Estimated by a model fitted to DFT

estimated r²SCAN+rVV10 predicts that P21/m ZrTe3(001) on Pnma YScO3(001) (remark: this method failed a lab check: work of separation) has an ideal work of separation (W_sep) of 0.6 J/m^2. estimated r²SCAN+rVV10 gives the P3m1 CuScS₂(112̄0)/Pnma SrZnO₂(001) interface an ideal work of separation (W_sep) of 1.8 J/m^2. estimated r²SCAN+rVV10 predicts that the Im3̄m Fe(110)/P6₃/mmc BaAgSb(0001) interface (remark: this method failed a lab check: work of separation) has an ideal work of separation (W_sep) of 0.8 J/m^2. estimated r²SCAN+rVV10 predicts that the Fm3̄m Al(100)/Pnnm PtGe₂(010) interface has an ideal work of separation (W_sep) of 2.3 J/m^2. estimated r²SCAN+rVV10 gives P6/mmm TiB2(10-12) on I4/mmm Pt2Si(112) an ideal work of separation (W_sep) of 3.6 J/m^2. estimated r²SCAN+rVV10 gives the I4₁md TaP(001)/Pm3̄m TbMg(111) interface an ideal work of separation (W_sep) of 3.2 J/m^2. estimated r²SCAN+rVV10 gives the Fm3̄m Ni(110)/I4̄2d ZnSnSb₂(110) interface (remark: this method failed a lab check: work of separation) an ideal work of separation (W_sep) of 2.9 J/m^2. estimated r²SCAN+rVV10 gives the Fm3̄m Co(100)/Fm3̄m PbF₂(111) interface (remark: this method failed a lab check: work of separation) an ideal work of separation (W_sep) of 0.8 J/m^2. estimated r²SCAN+rVV10 predicts that the Fm3̄m LaP(100)/I4₁/a HfGeO₄(001) interface has an ideal work of separation (W_sep) of 0.9 J/m^2. estimated r²SCAN+rVV10 predicts that the Fm3̄m NbN(100)/I4/mcm Hf₂Si(101) interface has an ideal work of separation (W_sep) of 3.4 J/m^2. estimated r²SCAN+rVV10 predicts that Fm-3m MgSe(100) on P2/c Lu2WO6(100) has an ideal work of separation (W_sep) of 1.1 J/m^2. estimated r²SCAN+rVV10 gives the Cmcm Pd₃Te₂(021)/Fm3̄m ThO₂(111) interface (remark: this method failed a lab check: work of separation) an ideal work of separation (W_sep) of 0.8 J/m^2. estimated r²SCAN+rVV10 predicts that Fm-3m Co(110) on C2/m Gd3BiO3(100) (remark: this method failed a lab check: work of separation) has an ideal work of separation (W_sep) of 2.4 J/m^2. estimated r²SCAN+rVV10 gives the P2₁/m ZrTe₃(001)/Fd3̄m Lu₂Ti₂O₇(110) interface (remark: this method failed a lab check: work of separation) an ideal work of separation (W_sep) of 0.3 J/m^2. estimated r²SCAN+rVV10 gives the Pm3̄m BaMoO₃(110)/Pnma YScO₃(100) interface (remark: this method failed a lab check: work of separation) an ideal work of separation (W_sep) of 2.8 J/m^2. estimated r²SCAN+rVV10 predicts that the P6̄m2 WC(112̄0)/Pm3̄m Ti₃AlC(111) interface has an ideal work of separation (W_sep) of 5.9 J/m^2. estimated r²SCAN+rVV10 gives the P6₃/mmc Ta₄AlC₃(0001)/Pm3̄m HfIr₃(100) interface an ideal work of separation (W_sep) of 6.8 J/m^2. estimated r²SCAN+rVV10 predicts that Pb(001) on top of TiO₂(001) (anatase type) (remark: this method failed a lab check: a work of adhesion's change between two substrates) has a separation work of 0.5 J/m^2. estimated r²SCAN+rVV10 predicts that the Pm3̄m AuZn(110)/Pnma YFeO₃(100) interface (remark: this method failed a lab check: work of separation) has an ideal work of separation (W_sep) of 1.4 J/m^2. estimated r²SCAN+rVV10 predicts that the Fm3̄m Pt(110)/R3̄ CaSnO₃(011̄2) interface (remark: this method failed a lab check: work of separation) has an ideal work of separation (W_sep) of 1.6 J/m^2.